These calculated values have been blurred a little, so none is exact

Calculations on Ge on Zr's site next to Si on Zr's site in monoclinic ZrO2 (space group P21/c) with approximate hybrid DFT (HSE06) yield a binding energy of the complex (positive if bound) for Ge$_\text{Zr}^{0}$ + Si$_\text{Zr}^{0}$ -> (Ge$_\text{Zr}$–Si$_\text{Zr}$)$^{0}$ of 0.31 eV. Calculations on a Zn–Li defect pair (ZnGa–LiGa) in hexagonal gallium(III) nitride with approximate hybrid DFT (HSE06) yield a binding energy of the complex (positive if bound) for Li$_\text{Ga}^{2-}$ + Zn$_\text{Ga}^{-}$ -> (Li$_\text{Ga}$–Zn$_\text{Ga}$)$^{3-}$ of -1.38 eV. Calculations on N on O's site next to Sr on Hf's site in monoclinic HfO2 (space group P21/c) with approximate hybrid DFT (HSE06) (remark: the host may rearrange around N_O(+3); the host may rearrange around Sr_Hf(0)) yield a binding energy of the complex (positive if bound) for N$_\text{O}^{3+}$ + Sr$_\text{Hf}^{0}$ -> (N$_\text{O}$–Sr$_\text{Hf}$)$^{3+}$ of 2.11 eV. With approximate hybrid DFT (HSE06), we obtain for a Ti–N defect pair (TiHf–NO) in zircon-type hafnium orthosilicate a binding energy of the complex (positive if bound) for N$_\text{O}^{3+}$ + Ti$_\text{Hf}^{0}$ -> (N$_\text{O}$–Ti$_\text{Hf}$)$^{3+}$ of 1.04 eV. Calculations on a Li–Ca defect pair (LiGa–CaGa) in beta-gallium(III) oxide with approximate hybrid DFT (HSE06) yield a binding energy of the complex (positive if bound) for E$_{F}$ at midgap of -0.17 eV. Calculations on a H–vacancy defect pair (H$_\text{i}$–V$_\text{O}$) in C-type yttria with approximate hybrid DFT (HSE06) yield a binding energy of the complex (positive if bound) for V$_\text{O}^{-}$ + H$_\text{i}^{-}$ -> (V$_\text{O}$–H$_\text{i}$)$^{2-}$ of -0.23 eV. With approximate hybrid DFT (HSE06), we obtain for C on O's site next to W on Hf's site in HfZrO4 (space group Pc) (an ordered alloy) a binding energy of the complex (positive if bound) for C$_\text{O}^{2-}$ + W$_\text{Hf}^{0}$ -> (C$_\text{O}$–W$_\text{Hf}$)$^{2-}$ of 1.13 eV. With approximate hybrid DFT (HSE06), we obtain for a Ti–Hf defect pair (TiIn–HfIn) in c-indium(III) oxide a binding energy of the complex (positive if bound) for E$_{F}$ at midgap of -0.56 eV. With approximate hybrid DFT (HSE06), we obtain for a Sb–As defect pair (SbGe–AsGe) in diamond-cubic germanium (space group Fd-3m, No. 227) a binding energy of the complex (positive if bound) for neutral pair from neutral constituents of -0.21 eV. With approximate hybrid DFT (HSE06), we obtain for a Ti–P defect pair (TiMo–PS) in molybdenite (molybdenum disulphide) (space group P6$_{3}$/mmc, No. 194) a binding energy of the complex (positive if bound) for neutral pair from neutral constituents of -0.05 eV. Calculations on C on N's site next to a vacancy of N in wurtzite AlN (space group P63mc) with approximate hybrid DFT (HSE06) yield a binding energy of the complex (positive if bound) for neutral pair from neutral constituents of 2.87 eV. With approximate hybrid DFT (HSE06), we obtain for a Cu–B defect pair (Cu$_\text{i}$–B$_\text{Si}$) in quartz (silicon dioxide) (space group P3$_{2}$21, No. 154) a binding energy of the complex (positive if bound) for B$_\text{Si}^{0}$ + Cu$_\text{i}^{+}$ -> (B$_\text{Si}$–Cu$_\text{i}$)$^{+}$ of 2.19 eV. With approximate hybrid DFT (HSE06), we obtain for an O–B defect pair (O$_\text{i}$–B$_\text{Si}$) in zincblende Si$_{0.5}$Ge$_{0.5}$ (atomically ordered alloy) (remark: B_Si(-1) can rearrange into a lower defect) a binding energy of the complex (positive if bound) for E$_{F}$ at the VBM of 0.23 eV. Calculations on a Te–Te defect pair (TeSi–TeSi) in diamond cubic silicon (space group Fd-3m, No. 227) with approximate hybrid DFT (HSE06) yield a binding energy of the complex (positive if bound) for Te$_\text{Si}^{+}$ + Te$_\text{Si}^{+}$ -> (Te$_\text{Si}$–Te$_\text{Si}$)$^{2+}$ of 1.3 eV. Calculations on a Ga–B defect pair (GaSi–BSi) in 4H-silicon carbide with approximate hybrid DFT (HSE06) yield a binding energy of the complex (positive if bound) for neutral pair from neutral constituents of 0.69 eV. Calculations on N on Te's site next to a vacancy of Zn in ZnTe (space group F-43m) with approximate hybrid DFT (HSE06) (remark: N_Te–v_Zn can rearrange into a lower defect) yield a binding energy of the complex (positive if bound) for N$_\text{Te}^{-}$ + V$_\text{Zn}^{0}$ -> (N$_\text{Te}$–V$_\text{Zn}$)$^{-}$ of 0.04 eV. With approximate hybrid DFT (HSE06), we obtain for a Ga–Ga defect pair (GaTi–GaTi) in rutile (titania) (remark: sensitive to the host's soft mode; Ga_Ti–Ga_Ti can rearrange into a lower defect) a binding energy of the complex (positive if bound) for neutral pair from neutral constituents of 0.42 eV. Calculations on F on O's site next to a vacancy of Ge in α-quartz GeO2 (space group P3121) with approximate hybrid DFT (HSE06) (remark: a lower state of F_O–v_Ge(+2) may be missing; F_O–v_Ge can rearrange into a lower defect; v_Ge can rearrange into a lower defect) yield a binding energy of the complex (positive if bound) for F$_\text{O}^{+}$ + V$_\text{Ge}^{0}$ + h⁺ -> (F$_\text{O}$–V$_\text{Ge}$)$^{2+}$ of 4.16 eV. With approximate hybrid DFT (HSE06), we obtain for a vacancy of O next to a vacancy of O in hexagonal La2O3 (space group P-3m1) (remark: a level of v_O(-1) may be missing) a binding energy of the complex (positive if bound) for V$_\text{O}^{-}$ + V$_\text{O}^{0}$ -> (V$_\text{O}$–V$_\text{O}$)$^{-}$ of 0.11 eV. Calculations on a Si–Mg defect pair (SiAl–MgAl) in rhombohedral LAO with approximate hybrid DFT (HSE06) yield a binding energy of the complex (positive if bound) for Mg$_\text{Al}^{+}$ + Si$_\text{Al}^{+}$ -> (Mg$_\text{Al}$–Si$_\text{Al}$)$^{2+}$ of -0.13 eV. With approximate hybrid DFT (HSE06), we obtain for a vacancy–Si defect pair (VGa–SiAs) in zincblende gallium(III) arsenide (remark: Si_As–v_Ga can rearrange into a lower defect; v_Ga can rearrange into a lower defect) a binding energy of the complex (positive if bound) for E$_{F}$ at midgap of -0.02 eV. With approximate hybrid DFT (HSE06), we obtain for a Si–Si defect pair (SiN–SiN) in beta-silicon nitride (space group P6$_{3}$/m, No. 176) (remark: Si_N–Si_N(-4) may not be converged; some electrons of Si_N–Si_N(-4) may be the host's own) a binding energy of the complex (positive if bound) for E$_{F}$ at the CBM of 1.21 eV.